Sr9Sb3C2 (P-3m1, No. 164)
functional: ML-r2SCAN+rVV10
ΔE_f: -0.7 eV per atom